{"formula": "Th4CN3", "sg": "R-3m", "xc": "ML-DFT-r2SCAN", "Drude plasma frequency calculated with r2SCAN [eV]": 4.92}
{"formula": "BaRh5Sn3", "sg": "Cmcm", "xc": "ML-DFT-r2SCAN", "Drude plasma frequency [eV]": 2.38}
{"formula": "Zn5Ga9Co9Ni6Rh6", "sg": "Pmmm", "xc": "ML-DFT-r2SCAN", "Drude plasma frequency [eV]": 3.51}
{"formula": "Ti6Co5Cu", "sg": "Immm", "xc": "ML-DFT-r2SCAN", "Drude plasma frequency [eV]": 3.62}
{"formula": "Ca3Mg16ScPd4", "sg": "Amm2", "xc": "ML-DFT-r2SCAN", "Drude plasma frequency [eV]": 3.90}
{"formula": "CePt3Si", "sg": "P4mm", "xc": "ML-DFT-r2SCAN", "Drude plasma frequency [eV]": 3.42}
{"formula": "Co5CuPd6", "sg": "Cmmm", "xc": "ML-DFT-r2SCAN", "Drude plasma frequency [eV]": 5.91}
{"formula": "La8Y12Ga15Ir5", "sg": "P4mm", "xc": "ML-DFT-r2SCAN", "Drude plasma frequency [eV]": 2.03}
{"formula": "Y2Fe5Si4", "sg": "P-3m1", "xc": "ML-DFT-r2SCAN", "Drude plasma frequency [eV]": 2.15}
{"formula": "Pt3Sn4", "sg": "R-3m", "xc": "ML-DFT-r2SCAN", "Drude plasma frequency [eV]": 6.06}
{"formula": "Mn3GeC", "sg": "Cmcm", "xc": "ML-DFT-r2SCAN", "Drude plasma frequency [eV]": 2.64}
{"formula": "IrPd2Al4", "sg": "Cmmm", "xc": "ML-DFT-r2SCAN", "Drude plasma frequency [eV]": 5.14}